Formula & Symmetry & Case & Method & Remark & Result \\
\hline
NaScTi4O5 & P4/nmm & - & ML-r2SCAN & - & plasma energy 2.39 eV \\
CuNi2V2O8 & P2_1/c & - & ML-r2SCAN+U and HSE06 & - & electronic dielectric constant 4.54 \\
RbSb & P21/c & - & ML-r2SCAN+rVV10 & - & rigidity modulus 6.7 GPa \\
V10Ge2IrS2 & Immm & (011) face & an ML model of the study of adsorption in HSE06+D4 (starting from r2SCAN's structures) & - & F adsorption energy (HSE06+D4) -2.32 eV \\
Zn3MoO6 & C2 & - & ML-r2SCAN & - & effective hole mass 2.26 m_0 \\
monolayer ZrS2 supported on ZrSiTe & - & - & ML-r2SCAN+rVV10 & - & rigid work of separation 0.26 J m⁻² \\
Cs4Ge2Pd3Pt4Se2O19 & P-1 & - & ML-r2SCAN & - & electronic dielectric constant 4.24 \\
a-Zr-P (29 at.% P, balance Zr) & - & - & ML-r2SCAN & a learned potential made the glass & mass per unit volume 6.11 g cm⁻³ \\
Sr2TeSeO6 & Pm & - & ML-r2SCAN & - & r2SCAN high-frequency relative permittivity 3.34 \\
Mg2SiSb2Te & P2 & (001) face & ML-r2SCAN+rVV10 & - & surface energy γ 0.53 J m⁻² \\
SnCa4S5 & I4/mmm & - & ML-r2SCAN+rVV10, quasi-harmonic to first order & - & αV/3 at 300 K (r2SCAN) 15.2 ppm/°C \\
NdCsSe2 & R-3m & (10-17) face & ML-r2SCAN+rVV10 & - & surface energy γ 0.48 J m⁻² \\
melt-quenched amorphous H-Hf-B-N (25 at.% Hf, 21 at.% B and 21 at.% N, balance H, ρ = 1.911 g/cm³) & - & - & ML-r2SCAN+rVV10 & a learned potential made the glass & formation energy per atom -0.92 eV per atom \\
cubic AlP(100) with a cubic AcH2(110) overlayer, coincidence cell 2 & - & - & ML-r2SCAN+rVV10 & this method failed a lab check & ideal work of separation 1.91 J m⁻² \\
BaGe2As2 & P42mc & Br on As's site, in the growth that favours it most & ML-r2SCAN+rVV10 with HSE06 band edges & further charges may be stable & formation energy with the Fermi level at midgap 1.75 eV \\
melt-quenched amorphous titanium magnesium silicon oxide (Mg/(Ti+Mg+Si) = 0.29, Si/(Ti+Mg+Si) = 0.12) & - & - & ML-r2SCAN with HSE06's shift & a learned potential made the glass; this method failed a lab check & predicted Eg (Tauc) 4.25 eV \\